Predictions of a model fitted to DFT for known or invented materials (not simulated directly)

| Compound | Symmetry | Case | Theory | Result |
|---|---|---|---|---|
| TaMg2N3 | No. 15 | 300 K | ML-r²SCAN | isotopically pure lattice thermal conductivity 21.6 W/(m K) |
| olivine-type CoCaGeO4 | - | 300 K | ML-r2SCAN+U | isotopically pure lattice thermal conductivity 5.8 W/(m K) |
| Al3Nb3Mn4Sc2O18 | No. 194 | 300 K | ML-r2SCAN+U | isotopically pure lattice thermal conductivity 6.5 W/(m K) |
| TiCu2Ag2S4 | No. 126 | 300 K | ML-r2SCAN+rVV10 | isotopically pure lattice thermal conductivity 0.93 W/(m K) |
| ThCaI6 | No. 163 | temperature: 300 | ML-r2SCAN+rVV10 | mean lattice thermal conductivity with one isotope of each element at 300 K by the Boltzmann equation in r2SCAN 0.45 W/(m K) |
| magnesium arsenate | No. 14 | - | ML-r²SCAN | mean lattice thermal conductivity with one isotope of each element at 300 K by the Boltzmann equation in r2SCAN 7.4 W/(m K) |
| Y3Ag3B2PbSe3S7 | No. 2 | 300 K | ML-r2SCAN+rVV10 | isotopically pure lattice thermal conductivity 0.54 W/(m K) |
| FeBa2AsO6 | No. 146 | 300 K | ML-r2SCAN+U | isotopically pure lattice thermal conductivity 3.6 W/(m K) |
| CaFe2Se2S2 | Cccm | at 300 K | ML-r²SCAN | isotopically pure lattice thermal conductivity 1.35 W/(m K) |
| Al2Se5 | No. 12 | - | ML-r2SCAN+rVV10 | mean lattice thermal conductivity with one isotope of each element at 300 K by the Boltzmann equation in r2SCAN 4.2 W/(m K) |
| Zn2CdF6 | No. 62 | 300 K | ML-r²SCAN | isotopically pure lattice thermal conductivity 2.67 W/(m K) |
| Cr2TlKSb2S12 | No. 82 | 300 K | ML-r2SCAN+U | isotopically pure lattice thermal conductivity 0.42 W/(m K) |
| Al14Ag14Te7WSe24 | No. 11 | 300 K | ML-r²SCAN | isotopically pure lattice thermal conductivity 0.44 W/(m K) |
| AuCd3Zn3Br13 | No. 14 | - | ML-r²SCAN | mean lattice thermal conductivity with one isotope of each element at 300 K by the Boltzmann equation in r2SCAN 0.240 W/(m K) |
| Tl2SiTe3 | No. 62 | temperature: 300 | ML-r²SCAN | mean lattice thermal conductivity with one isotope of each element at 300 K by the Boltzmann equation in r2SCAN 0.317 W/(m K) |
| CaSr2Sb2 | No. 47 | 300 K | ML-r²SCAN | isotopically pure lattice thermal conductivity 1.26 W/(m K) |
| Rb3NdTePtO7 | I-4m2 | at 300 K | ML-r2SCAN+rVV10 | isotopically pure lattice thermal conductivity 2.74 W/(m K) |
| V2Ru3Ge2 | R3m | at 300 K | ML-r²SCAN | isotopically pure lattice thermal conductivity 14.5 W/(m K) |
| ZnGeSe2 | No. 122 | temperature: 300 | ML-r²SCAN | mean lattice thermal conductivity with one isotope of each element at 300 K by the Boltzmann equation in r2SCAN 4.2 W/(m K) |
| Zn3TeSe2 | No. 9 | - | ML-r²SCAN | mean lattice thermal conductivity with one isotope of each element at 300 K by the Boltzmann equation in r2SCAN 12.0 W/(m K) |
| SrF2 | P63mc | at 300 K | ML-r²SCAN | isotopically pure lattice thermal conductivity 4.5 W/(m K) |
| Ca6GeO8 | No. 225 | 300 K | ML-r²SCAN | isotopically pure lattice thermal conductivity 8.5 W/(m K) |
| KB3S5 | No. 5 | temperature: 300 | ML-r²SCAN | mean lattice thermal conductivity with one isotope of each element at 300 K by the Boltzmann equation in r2SCAN 1.54 W/(m K) |
| Na2Ca2MnFe2F14 | Fdd2 | at 300 K | ML-r2SCAN+U | isotopically pure lattice thermal conductivity 1.27 W/(m K) |
| Pt31PdS32 | No. 71 | - | ML-r²SCAN | mean lattice thermal conductivity with one isotope of each element at 300 K by the Boltzmann equation in r2SCAN 33 W/(m K) |
| RhLaSrSiO6 | No. 216 | temperature: 300 | ML-r²SCAN | mean lattice thermal conductivity with one isotope of each element at 300 K by the Boltzmann equation in r2SCAN 5.3 W/(m K) |
| cadmium pyrotantalate | No. 2 | - | ML-r²SCAN | mean lattice thermal conductivity with one isotope of each element at 300 K by the Boltzmann equation in r2SCAN 2.21 W/(m K) |
| Li3Be3N2P | Cmme | - | ML-r²SCAN | mean lattice thermal conductivity with one isotope of each element at 300 K by the Boltzmann equation in r2SCAN 9.4 W/(m K) |
| C17H9Cl2NO3Pb | No. 2 | temperature: 300 | ML-r²SCAN | mean lattice thermal conductivity with one isotope of each element at 300 K by the Boltzmann equation in r2SCAN 1.06 W/(m K) |
| Y3NaGeS3 | No. 214 | - | ML-r2SCAN+rVV10 | mean lattice thermal conductivity with one isotope of each element at 300 K by the Boltzmann equation in r2SCAN 5.9 W/(m K) |
| InAuRa4O6 | No. 63 | 300 K | ML-r²SCAN | isotopically pure lattice thermal conductivity 1.58 W/(m K) |
| V2PO4I | No. 14 | 300 K | ML-r2SCAN+U | isotopically pure lattice thermal conductivity 3.6 W/(m K) |